# Surrogate-model predictions for possibly hypothetical materials

ML-DFT-r2SCAN run on Sr10(O2)(PO4)6 [P-3], at 300 K finished: frequency below which heat is carried (90%) = 175 cm-1
ML-DFT-r2SCAN run on Ca5Mg2Pt3Pb10 [P3] finished: density = 8.98 g/cm³